# ML estimates for real and hypothetical materials (not calculations)

When Mg2Rb3F7 in I4/mmm is calculated with ML-r²SCAN, the electron effective mass is 0.53 m_0.
When InGa3SrS7 in R-3m is calculated with ML-r²SCAN, the electron effective mass is 0.29 m_0.
We ran ML-r2SCAN+rVV10 on NpAs4H4IrO12 in P-1 and found that its electron effective mass is 13.9 m_0.
When K2U3WO12 in P-3m1 is calculated with ML-r²SCAN, the electron effective mass is 9.9 m_0.
When Cs2NaRhH6 in P-3m1 is calculated with ML-r²SCAN, the electron effective mass is 0.90 m_0.
When HgAg3Zn2Cs3Cl12 in P2_1/m is calculated with ML-r2SCAN+rVV10, the electron effective mass is 0.61 m_0.
When Fr2NpS2Cl2 in P2/c is calculated with ML-r2SCAN+rVV10, the electron effective mass is 10.5 m_0.
When AlNdBa2O5 in P2_1 is calculated with ML-r²SCAN, the electron effective mass is 0.68 m_0.
We ran ML-r²SCAN on Ga8Tb16Se9S27 in Pnma and found that its electron effective mass is 0.85 m_0.
When ZnCdTeS in R3m is calculated with ML-r2SCAN+rVV10, the electron effective mass is 0.142 m_0.
We ran ML-r²SCAN on Cs2FeH8 in I-42m and found that its electron effective mass is 1.93 m_0.
When AuCuK4P2 in C2/m is calculated with ML-r2SCAN+rVV10, the electron effective mass is 0.39 m_0.